Machine-learning estimates, not calculations

According to ML-estimated HSE06, O on Si's site next to interstitial Cr in 4H-SiC (P63mc) has a binding energy (positive if they attract) (Fermi level at the conduction band's bottom) of 2.9 eV. According to estimated HSE06, P on O's site next to interstitial H in monoclinic HfO2 (P21/c) has a binding energy (positive if they attract) (P_O(+7) + H_i(+1) → P_O–H_i(+8)) of -1.3 eV. At the ML-HSE06 level, a Fe–Cr defect pair (Fe_{Ge}–Cr_{i}) in rutile germanium dioxide shows a binding energy (positive if they attract) (Fe_Ge(-1) + Cr_i(+3) → Fe_Ge–Cr_i(+2)) of 1.9 eV. At the ML-predicted HSE06 level, a Ga–Mo defect pair (Ga_{W}–Mo_{W}) in 2H-tungsten disulfide (P63/mmc) shows a binding energy (positive if they attract) (Ga_W(-3) + Mo_W(0) → Ga_W–Mo_W(-3)) of -0.22 eV. At the surrogate HSE06 level, an In–Cu defect pair (In_{Al}–Cu_{i}) in sapphire (alumina) shows a binding energy (positive if they attract) (Fermi level at the conduction band's bottom) of 0.55 eV. According to estimated HSE06, a C–Mg defect pair (C_{N}–Mg_{B}) in h-boron nitride has a binding energy (positive if they attract) (C_N(0) + Mg_B(-1) → C_N–Mg_B(-1)) of 0.2 eV. According to ML-HSE06, a Ca–Hf defect pair (Ca_{Sc}–Hf_{Sc}) in cubic scandium oxide (Ia-3) has a binding energy (positive if they attract) (Fermi level at mid-gap) of 0.33 eV. At the ML-estimated HSE06 level, a Mn–W defect pair (Mn_{Zr}–W_{Zr}) in monoclinic zirconia (P21/c) shows a binding energy (positive if they attract) (Fermi level at the host's own trapped hole's level) of -0.46 eV.